Neural-network predictions for possibly hypothetical materials:

ML-r2SCAN+rVV10 run on GeLi₃Sb₃Te₇ (space group R3m), (0001) surface, from the bulk band edges finished: ionization potential = 4.30 eV
ML-r²SCAN run on Cs₄O₄Zr (space group P2₁/c), (100) surface, from the bulk band edges finished: ionization potential = 3.01 eV
ML-r²SCAN run on FrF (francium fluoride) (space group Fm3̄m), (210) surface, from the bulk band edges finished: ionization potential = 5.37 eV
ML-HSE run on CaMg₃O₄ (space group P2/c), (121) surface, from the bulk band edges finished: ionization potential = 5.57 eV
ML-r2SCAN+rVV10 run on BBeClF₆Pb (space group P3), (112̄1) surface, from the bulk band edges finished: ionization potential = 8.13 eV
ML-HSE run on As₂SSe₂ (space group R3̄m), (0001) surface, from the bulk band edges finished: ionization potential = 5.36 eV
ML-HSE run on Ga₂N₄SiZn (space group Pmn2₁), (110) surface, from the bulk band edges finished: ionization potential = 6.55 eV
ML-HSE run on In₅Sb₃SnTe (space group P1), (3̄21) surface, from the bulk band edges finished: ionization potential = 4.79 eV
ML-r2SCAN+U run on Cr₂O₈SeSn (space group Cmmm), (112) surface, from the bulk band edges finished: ionization potential = 6.68 eV
ML-r2SCAN+rVV10 run on Au₂S₄Sr (space group I4₁/a), (110) surface, from the bulk band edges finished: ionization potential = 5.96 eV
ML-r²SCAN run on Cu₂O₄Si (space group I4̄2m), (100) surface, from the bulk band edges finished: ionization potential = 6.88 eV
ML-r2SCAN+rVV10 run on GaInTe₄Zn (space group I4̄), (102) surface, from the bulk band edges finished: ionization potential = 5.45 eV